Estimates, from a fitted model

For each compound: ML-estimated forbidden gap [electron-volts]; ML-estimated melting point [K]; ML-estimated mean atomic volume [Å^3]; ML-estimated thermal conductivity [W/(cm K)]; ML-estimated highest zone-center phonon frequency [cm⁻¹]
CsFeBr0.06I2.94, 2.29 793 39.1 0.0056 206
Ta₀.₁₈Hf₀.₈₂N₀.₅O₁.₅, 2.95 2321 11.72 0.025 882
calcium strontium tin nitride (Ca₀.₄Sr₀.₆SnN₂), 2.10 1688 14.07 0.054 618
Cs2H14Zr3O14, 5.34 779 11.15 0.011 3632
CsAsSe6, 1.74 664 30.8 0.0056 303
Cu₂.₀₉Zn₁.₀₁Hg₀.₀₅Si₀.₉₅Te₄ (space group I4̄, #82), 1.35 1063 26.2 0.024 352
Ti0.9Ge0.1NiW0.028O3, 2.55 1877 10.05 0.040 756
Rb2HgSi0.95Ge0.05Se4, 2.30 953 30.3 0.0044 449
K2Zn0.05Mo2.95O10, 3.47 933 16.18 0.021 990
SrCuGe₂O₆, 2.87 1563 13.05 0.031 889
NaGeIrS₄, 1.81 1136 21.3 0.024 419
La2Sc0.02Ga0.33Sb0.98S5, 1.86 1424 24.1 0.009 372
strontium barium sulfide (Sr₀.₉Ba₀.₁S), 4.10 2326 27.8 0.046 238
neodymium iron oxide (NdFe₃O₆), 1.92 1797 11.96 0.045 735
Cs₂PdBr₀.₀₁I₅.₉₉, 1.08 666 40.7 0.0058 196
Sr₄MoN₃.₉S₀.₁O, 2.09 1657 18.17 0.021 1027